Estimated by a model fitted to DFT

## wurtzite AlN [P63mc], interstitial Co next to interstitial H
ML-estimated HSE06 results
remark: shallow levels aren't counted
transition level below conduction band (0/-1): 0.39 eV

## zinc-blende AlAs, K_i defect with an empty As lattice site as its nearest neighbour
ML-predicted HSE06 results
remark: shallow levels aren't counted
transition level below conduction band (+2/0): 1.17 eV

## cubic BN, single Li atom replacing B with one Si atom in place of a host N atom as its nearest neighbour
ML-HSE06 results
remark: shallow levels aren't counted
charge transition level (0/-1) below the conduction band minimum: 3.21 eV

## monoclinic HfO2 [P21/c], Lu_Hf-Mn_Hf pair
ML-HSE06 results
remark: shallow levels aren't counted
E_C − ε(-1/-2): 3.59 eV

## zinc-blende InP, complex of Zn incorporated on the In sublattice and the vanadium interstitial
ML-estimated HSE results
remark: shallow levels aren't counted
transition level ε(2+/+) measured down from the CBM: 0.61 eV

## fluorite CaF2, Al on Ca's site next to Ga on Ca's site
ML-predicted HSE06 results
remark: shallow levels aren't counted
CBM-referenced depth of ε(0/-1): 0.92 eV

## diamond, nearest-neighbor pair of interstitial copper and fluorine on the carbon site
estimated HSE06 results
remark: shallow levels aren't counted
distance of the +2/+1 level below the conduction band: 4.46 eV

## HfZrO4 [Pc], Na in place of one Hf atom next to a H interstitial, an ordered alloy
estimated HSE06 results
remark: shallow levels aren't counted
depth of the +1/0 level below the CBM: 4.76 eV